# Estimates from a network trained on simulations for possibly hypothetical materials (not simulated directly)

crystal; space group; method; ε2 at 5 eV excluding the intraband (Drude) term
SrHfCuSn2Ir; I-4m2; ML-r2SCAN; 8.6
Sr2MgGeN; P21/m; ML-r2SCAN+rVV10; 5.25
Y4Mg4ZnPd2; P42/mmc; ML-r2SCAN; 5.21
InNiRh2Sb; Pm; ML-r2SCAN; 8.8
Gd2PdAgGe2; P-6m2; ML-r2SCAN; 8.9
Ti3CuGa2C; Fd-3m; ML-r2SCAN; 11.3
Mg4Ir2Pb5; P2/m; ML-r2SCAN; 5.20
CrPd2Y6; C2/m; ML-r2SCAN; 5.99
Ba4PtSi8; Pmm2; ML-r2SCAN; 7.19
CeGa8; Fddd; ML-r2SCAN; 4.41
Pd9Ir2In; P4/mmm; ML-r2SCAN; 5.03
LaSc4Ru5; P4/mmm; ML-r2SCAN; 12.1
Zr6RuSc2; P-62m; ML-r2SCAN; 8.36
CuGa8; Immm; ML-r2SCAN; 1.77
NbGe; P213; ML-r2SCAN; 14.3
Ti3VN; Cmcm; ML-r2SCAN; 8.29
Hf6AgHg; Pm-3; ML-r2SCAN; 6.30
BaPt2CoAs; P21/m; ML-r2SCAN; 6.55
Y3Nb4Zn; R-3m; ML-r2SCAN; 7.54
CaNi6Si2; P-3m1; ML-r2SCAN; 5.53
Sc5TeS4; Immm; ML-r2SCAN; 5.95
LaEuYGa3; Cm; ML-r2SCAN; 7.98
MgPd4P2; Cmmm; ML-r2SCAN; 5.75
Sc15Ga3Ge10Sb2Ru15; Cm; ML-r2SCAN; 10.7